Estimated by a model fitted to DFT

According to ML-predicted HSE06, the Ta_Ga-Sn_Ga associate in zinc-blende GaAs in F-43m has a complex binding energy (Fermi energy at the conduction band edge, isolated defects minus complex) of 0.09 eV.
According to ML-estimated HSE06, the Se_O-Hf_Si associate in alpha-quartz SiO2 has a complex binding energy (neutral defects, isolated defects minus complex) of 0.08 eV.
At the ML-HSE06 level, C on Zr's site next to P on Si's site in ZrSiO4 in I41/amd (remark: shallow levels aren't counted) shows a (-5/-4) CTL below the CBM of 0.04 eV.
At the ML-HSE06 level, the Mg_Si-Be_C associate in 4H-SiC shows a complex binding energy (neutral defects, isolated defects minus complex) of 2.06 eV.
According to ML-predicted HSE06, Pd on Si's site next to a vacancy of Si in diamond cubic Si in Fd-3m has a complex binding energy (neutral defects, isolated defects minus complex) of 2.36 eV.
According to ML-r²SCAN, vacancy-assisted diffusion of substitutional rhenium on tin sites in stannic oxide in P4_2/mnm, #136 (rutile, charge state -1) has a migration barrier of 3.52 eV.
At the ML-HSE06 level, the F_i-Se_O associate in monoclinic ZrO2 (remark: shallow levels aren't counted) shows a (+1/+2) CTL above the VBM of 1.18 eV.
According to ML-estimated HSE06, Ag on Zn's site next to I on O's site in wurtzite ZnO in P63mc has a complex binding energy (Fermi energy at the valence band edge, isolated defects minus complex) of 0.78 eV.
According to ML-HSE06, the Ni_Si-Hf_Si associate in sinoite (Si2N2O) has a complex binding energy ((Hf_Si–Ni_Si)^0 formed from Hf_Si^0 + Ni_Si^0, isolated defects minus complex) of 0.4 eV.
At the ML-predicted HSE06 level, the Mn_i-Na_Zr associate in ordered Hf0.5Zr0.5O2 in Pc (ordered alloy phase) (remark: shallow levels aren't counted) shows a (+2/+3) CTL below the CBM of 4.54 eV.
According to ML-estimated HSE06, the Ni_i-Cd_Al associate in alpha-Al2O3 (remark: shallow levels aren't counted) has a (+2/+3) CTL above the VBM of 0.2 eV.
At the surrogate HSE06 level, the Y_Al-O_N associate in 2H-AlN shows a complex binding energy (Fermi energy at the conduction band edge, isolated defects minus complex) of 0.95 eV.
At the surrogate r²SCAN level, Pd_i migration in ZnTe in F-43m (zinc-blende, q = +2) shows a migration barrier of 0.64 eV.
According to surrogate HSE06, Mn on Hf's site next to W on Hf's site in monoclinic HfO2 in P21/c has a complex binding energy (Fermi energy at mid-gap, isolated defects minus complex) of 1.02 eV.
At the estimated r²SCAN level, Co_i migration in Y2O3 in Ia-3 (bixbyite, q = 0) shows a migration barrier of 0.75 eV.
According to ML-estimated HSE06, Hf on Ge's site next to Li on Ge's site in α-quartz GeO2 in P3121 has a complex binding energy ((Hf_Ge–Li_Ge)^+1 formed from Hf_Ge^0 + Li_Ge^+1, isolated defects minus complex) of 1.14 eV.
According to ML-predicted HSE06, the Co_i-Hf_In associate in bixbyite In2O3 (remark: shallow levels aren't counted) has a (+2/+3) CTL above the VBM of 1.55 eV.
At the surrogate r²SCAN level, Nb migration by the interstitial mechanism in CaF2 in Fm-3m (fluorite-type, charge +3) shows a migration barrier of 2.39 eV.
At the ML-r²SCAN level, migration of the Ge_Zn–V_Zn pair in ZnSe in F-43m (zinc-blende, q = 0) shows a migration barrier of 1.72 eV.
According to ML-HSE06, the Sb_Ge-C_Ge associate in Ge-I (remark: shallow levels aren't counted) has a (-1/0) CTL above the VBM of 0.67 eV.
According to ML-estimated HSE06, the Fe_Ti-Ag_Ti associate in tetragonal TiSrO3 in I4/mcm (remark: shallow levels aren't counted) has a (-5/-4) CTL above the VBM of 3.31 eV.
At the estimated HSE06 level, N_i migration in TaLiO3 in R3c (rhombohedral, q = -1) shows a migration barrier of 1.11 eV.
According to ML-predicted HSE06, Ti_i migration in HfSiO4 in I41/amd (zircon-type, q = +3) has a migration barrier of 0.58 eV.
According to ML-HSE06, the Ga_P-Be_In associate in ZB InP (remark: shallow levels aren't counted) has a (+1/+3) CTL below the CBM of 0.94 eV.